Source of all values: a machine-learned model estimating the named method's output, not calculations or measurements. Some random noise has been added.

Within ML-estimated HSE06, the interstitial-to-cluster binding energy for an interstitial Cl atom bound to a vacancy decorated with four Sb on adjacent substitutional sites in silicon (remark: all defects neutral) comes to about 0.9 eV.
Note on Bi occupying one Si site and the Fe_Si substitutional defect side by side in SiGe, ordered as zinc blende (the real alloy is random): defect-pair binding energy (all species neutral, positive for attraction) with ML-estimated HSE06 is about 1.1 eV.
Next is interstitial Zr at the interface of Yb (fcc) on SiGe(110) (remark: an idealized interface), where ML-estimated r2SCAN puts the dopant segregation energy (positive if the dopant prefers the semiconductor interior to every interface site) at -1.0 eV.
The ML-estimated r2SCAN+rVV10 work of separation (relaxed, with the impurity staying on whichever surface gives the lower energy) for Ag(001) on wurtzite-type ZnO(10-10) with 5.0 atoms/nm² of F between them (remark: this method failed a lab check: a work of adhesion's change between two substrates) is about 1.1 J/m².
Within ML-estimated r2SCAN, the interface segregation energy (lowest-energy interface site minus semiconductor bulk site) for Au at an interstitial site at the plane of contact between HfN and Si(001) (remark: an idealized interface) comes to -1.7 eV.
If ML-estimated r2SCAN is used for an interstitial C atom where amorphous CaO meets Si(001) (remark: an idealized interface; a learned potential made the glass), the resulting segregation energy (minimum dopant energy over interface sites minus its energy within the semiconductor) is -0.9 eV.
For Co(0001) bonded to Ti-ended Mn5Si3-type Ti5Si3(0001) with O at 2/3 monolayer coverage in between (remark: this method has passed no lab check, and failed one on pairs that react), the relaxed adhesion energy (work per area to split the interface, minimized over which surface keeps the impurity) expected from ML-estimated r2SCAN+rVV10 is 1.6 J/m².
Evaluating the stepwise interstitial binding energy for a cluster of two N substituted next to a vacancy in Si after capturing one Cu atom in an interstitial position (remark: all defects neutral) with ML-estimated HSE06 gives 2.9 eV.
The entry for an interstitial C atom and In substituting for Ge side by side in SiGe records the ML-estimated HSE06 pairing energy (isolated neutral defects minus neutral pair, positive if bound) as 1.2 eV.
